Task: estimate the ML-r²SCAN result for the (001) surface of TlBiSe4 (space group P212121).
Answer: ionization energy 5.0 eV

Task: estimate the ML-r²SCAN+rVV10 result for the (101) surface of Mg3CrO2I2 (space group C2/m).
Answer: ionization energy 3.6 eV